Machine-learned estimates follow: all values approximate what the named method would give, and none is a calculation or measurement. Some random noise has been added.

For a Sc–Zr defect pair (Sc_i–Zr_i) in anatase titania, we find the ML-HSE06 pairing energy (neutral pair from neutral constituents, energy cost of separating the pair) to be -0.63 eV.
If ML-HSE06 is used for a complex of a bromine dopant on a selenium site and an aluminum interstitial defect in 2H-tungsten diselenide, the resulting E$_{bind}$ for neutral pair from neutral constituents (energy cost of separating the pair) is about 0.2 eV.
The ML-HSE06 data give the association energy (neutral pair from neutral constituents, positive = bound) for substitutional Al on the In site adjacent to substitutional P on the O site (Al_In–P_O) in cubic indium oxide as 0.30 eV.
The short answer is that the ML-HSE06 Eb for neutral defects (energy cost of separating the pair) for Ge on N's site next to interstitial O in Si2N2O (Cmc21) is about 1.84 eV.
Checked the ML-HSE06 binding energy Eb (positive = bound) for neutral defects for a substitutional Co impurity at the Si site paired with a substitutional Pt impurity at the Si site (Co_Si–Pt_Si) in 4H-SiC (P63mc) and got about 1.39 eV.
In ML-HSE06, the binding energy for neutral pair from neutral constituents (energy cost of separating the pair) associated with an oxygen vacancy defect paired with platinum replacing germanium in α-quartz germania is about 4.0 eV.
For the binding energy (positive if they attract) (between neutral defects) for a C–As defect pair (C_{Zr}–As_{O}) in baddeleyite (ZrO2), the ML-HSE06 value is 1.1 eV.
Result for Si on O's site next to interstitial Cl in monoclinic ZrO2 (P21/c), ML-HSE06 level, binding energy (positive if they attract) (between neutral defects): 3.0 eV.
The ML-HSE06 value of the binding energy E_b for neutral defects (energy cost of separating the pair) for an In-on-Ga substitution complexed with Cu at an interstitial site in beta-gallium(III) oxide is 0.6 eV.
